Estimates from a network trained on simulations.

cesium yttrium scandium telluride (Cs2YScTe4) (P-3m1) was studied in ML-r2SCAN, where its E_g (r2SCAN, no SOC) equals 1.29 eV.

CaAgTeF (P-3m1) was studied in ML-r2SCAN, where its E_g (r2SCAN, no SOC) equals 1.69 eV.